Machine-learning estimates for real and hypothetical materials.

Compound  Theory  Remark  Conduction band step from the first layer to the second layer [eV]
β-In0.25Ga1.75O3/β-Al1.25Ga0.75O3 on β-Ga2O3(001)  an ML model of a dielectric-dependent hybrid+SOC  this method failed a lab check  1.25
β-Al₀.₂₅Ga₁.₇₅O₃/β-Al₀.₂₅In₀.₅Ga₁.₂₅O₃ heterostructure grown on β-In₀.₅Ga₁.₅O₃(010)  an ML model of a dielectric-dependent hybrid+SOC  this method failed a lab check  -0.34
bismuth indate/silver niobate heterostructure grown on SrHfO₃(001)  an ML model of a dielectric-dependent hybrid+SOC  this method failed a lab check  -1.13
Ba0.5Sr0.5TiO3/Ba0.5Pb0.5TiO3 on GdScO3(001)  an ML model of a dielectric-dependent hybrid+SOC  this method failed a lab check  -0.12
silver niobate/lanthanum scandate heterostructure grown on Sr₀.₅Pb₀.₅SnO₃(001)  an ML model of a dielectric-dependent hybrid+SOC  this method failed a lab check  3.11
β-Ga₂O₃/β-Al₀.₇₅In₀.₅Ga₀.₇₅O₃ heterostructure grown on β-AlGaO₃(2̄01)  an ML model of a dielectric-dependent hybrid+SOC  this method failed a lab check  0.11
β-Al₁.₂₅In₀.₂₅Ga₀.₅O₃/β-Al₀.₂₅Ga₁.₇₅O₃ heterostructure grown on β-Al₁.₅In₀.₅O₃(2̄01)  an ML model of a dielectric-dependent hybrid+SOC  this method failed a lab check  -0.61
BiScO3/AgNbO3 on PbSnO3(001)  an ML model of a dielectric-dependent hybrid+SOC  this method failed a lab check  -1.09
BaHf₀.₅Sn₀.₅O₃/Ca₀.₅Pb₀.₅HfO₃ heterostructure grown on SrHf₀.₂₅Ti₀.₇₅O₃(001)  an ML model of a dielectric-dependent hybrid+SOC  this method failed a lab check  -0.84
potassium tantalate/sodium tantalate heterostructure grown on La₀.₅Y₀.₅Sc₀.₅Lu₀.₅O₃(001)  an ML model of a dielectric-dependent hybrid+SOC  this method failed a lab check  0.28
β-Al₁.₅In₀.₅O₃/β-AlGaO₃ heterostructure grown on β-AlIn₀.₂₅Ga₀.₇₅O₃(2̄01)  an ML model of a dielectric-dependent hybrid+SOC  this method failed a lab check  -0.16
β-Al0.75In0.25GaO3/β-Al0.5Ga1.5O3 on β-Al1.5Ga0.5O3(−201)  an ML model of a dielectric-dependent hybrid+SOC  this method failed a lab check  -0.09